Predictions of a model fitted to DFT for materials that may not exist (not simulated directly):

ML-RPBE predicts that a Mn3In2Ni8Sn6Ge(010) slab (#5) has a DFT (RPBE) adsorption energy for C* of 2.66 eV.
ML-RPBE gives the (101) surface of HoPtSn (Pnma) a DFT (RPBE) adsorption energy for H* of -0.34 eV.
an ML model of the study of adsorption in HSE06+D4 (starting from r2SCAN's structures) gives an Y3PdCu(100) slab (#11) an E_ads of OH (HSE06+D4) of -2.72 eV.
an ML model of the study of adsorption in HSE06+D4 (starting from r2SCAN's structures) gives a Ni7Al6Si2(110) slab (#227) an E_ads(O) from HSE06+D4 of -1.24 eV.
ML-RPBE gives a Cu3GeSe4(110) slab (#31) a COOH adsorption energy (RPBE) of -0.05 eV.
ML-RPBE predicts that a Li3Te2(20-21) slab (#164) has a DFT (RPBE) adsorption energy for C* of 4.39 eV.
ML-RPBE predicts that a Sc8Ta6Mn4C15(110) slab (#87) has a HCOO adsorption energy (RPBE) of -2.79 eV.
an ML model of the study of adsorption in HSE06+D4 (starting from r2SCAN+rVV10's structures) predicts that a C18H26Cl2N2(120) slab (#2) has an E_ads of CO (HSE06+D4) of -0.18 eV.
an ML model of the study of adsorption in HSE06 (starting from r2SCAN's structures) predicts that the (11-20) surface of MgNiGa6 (R-3m) has a CH3 adsorption energy (HSE06) of 0.72 eV.
an ML model of the study of adsorption in HSE06 (starting from r2SCAN's structures) gives the (10-12) surface of Hf3Ti2Ge3 (P63/mcm) a hybrid-DFT (HSE06) adsorption energy for *H of -1.48 eV.
ML-RPBE predicts that a PdIn15As16(102) slab (#121) has an OH adsorption energy (RPBE) of 0.17 eV.
ML-DFT (r2SCAN) gives the (011) surface of MoNi2Pd (Pmmm) a r2SCAN Ead(OOH) of 2.69 eV.
ML-RPBE gives a CuCd4Se5(118) slab (#119) a DFT (RPBE) adsorption energy for H* of 0.03 eV.
ML-RPBE gives a Si3Pd5(221) slab (#65) a CO adsorption energy (RPBE) of -0.59 eV.
ML-RPBE gives the (10-12) surface of Lu3SbSe2 (P-3m1) a DFT (RPBE) adsorption energy for H* of -0.08 eV.
an ML model of the study of adsorption in HSE06 (starting from r2SCAN's structures) predicts that an Al28Cu21Rh3(11-20) slab (#156) has a hybrid-DFT (HSE06) adsorption energy for *H of -0.37 eV.
an ML model of the study of adsorption in HSE06 (starting from r2SCAN's structures) gives a K2SiSe4(101) slab (#12) a hybrid-DFT (HSE06) adsorption energy for *H of 0.73 eV.
an ML model of the study of adsorption in HSE06+D4 (starting from r2SCAN's structures) predicts that the (10-14) surface of ZrHfC2 (R-3m) has an E_ads(H) from HSE06+D4 of -0.75 eV.
ML-DFT (r2SCAN) gives an ordered Hf0.5Zr0.5SnSb2(10-13) slab (#156) a r2SCAN Ead(OH) of -1.55 eV.
ML-RPBE gives the (100) surface of La2RhGe (Amm2) an OH adsorption energy (RPBE) of -1.73 eV.
ML-DFT (r2SCAN) predicts that a Mn5NiZn6(001) slab (#71) has a r²SCAN ΔE_ads(H) of -0.47 eV.
ML-BEEF-vdW, on RPBE's structures gives a Cu11Au7Al2(001) slab (#1) an E_ads(H) from BEEF-vdW of 0.05 eV.
an ML model of the study of adsorption in HSE06+D4 (starting from r2SCAN's structures) predicts that a Li4CaP2(01-18) slab (#166) has an E_ads(H) from HSE06+D4 of 0.48 eV.
ML-DFT (r2SCAN) predicts that a SnAg3(111) slab (#221) has a r²SCAN ΔE_ads(O) of 1.27 eV.
ML-RPBE predicts that a GeCo5(131) slab (#65) has a DFT (RPBE) adsorption energy for H* of -0.48 eV.
an ML model of the study of adsorption in HSE06+D4 (starting from r2SCAN's structures) predicts that a Pt8Ge5Cl3S8(001) slab (#1) has an E_ads(S) from HSE06+D4 of 0.32 eV.
an ML model of the study of adsorption in HSE06+D4 (starting from r2SCAN's structures) gives a Ba3Ge4(001) slab (#65) an E_ads(H) from HSE06+D4 of -0.28 eV.
ML-RPBE predicts that a BaIn2As2(100) slab (#14) has a DFT (RPBE) adsorption energy for C* of 4.35 eV.
an ML model of the study of adsorption in HSE06+D4 (starting from r2SCAN+rVV10's structures) predicts that a TaNb4Ga3(112) slab (#140) has an E_ads(O) from HSE06+D4 of -2.73 eV.
ML-RPBE predicts that a Hf6Zr9HC4(100) slab (#5) has a CH3 adsorption energy (RPBE) of -0.23 eV.
an ML model of the study of adsorption in HSE06+D4 (starting from r2SCAN's structures) gives the (001) surface of Ti4TaP4 (I4/m) an E_ads(S) from HSE06+D4 of -2.51 eV.
an ML model of the study of adsorption in HSE06 (starting from r2SCAN's structures) predicts that a CaZr2O2N2(01-12) slab (#166) has an OH adsorption energy (HSE06) of 0.50 eV.